According to ML-HSE06 hybrid DFT, AlMo5O9 in P2/c, monoclinic has a predicted band gap Eg of 1.80 eV.

At the ML-r2SCAN meta-GGA level, the (001) HgMnGa4S8 surface in P-4, tetragonal (from the bulk band edges) shows an ionisation energy of 6.62 eV.

According to ML-HSE06 hybrid DFT, amorphous S90Sm8Ta2 oxynitride with 34% N (remark: a learned potential made the glass) has a predicted energy gap including band tails of 3.85 eV.

According to ML-r2SCAN meta-GGA, Ba10Mn6Cu9I10O20 in I4/mmm, tetragonal (at 300 K) has a lattice thermal conductivity κ_pure of isotopically pure material of 1.12 W/(m·K).

At the ML-r2SCAN+rVV10 with HSE06 band edges level, monolayer arsenene on Ag(110) (remark: this method failed a lab check) shows an electron Schottky barrier of 0.50 eV.

According to ML-HSE06 with spin–orbit coupling, GaAs/GaP0.25Sb0.75 on Cd0.4375Mg0.5625S(110) (remark: this method failed a lab check) has a conduction band offset (GaP0.25Sb0.75 relative to GaAs) of 0.40 eV.

At the ML-r2SCAN meta-GGA level, K9Ni2B3Pt6S17 in Pm, monoclinic (remark: without LO-TO splitting) shows a maximum zone-center phonon frequency (no LO-TO splitting) of 883 cm^-1.

According to ML-r2SCAN+rVV10, SrTi4Ge3F24 in I-42m has an E_f of -3.31 eV/atom.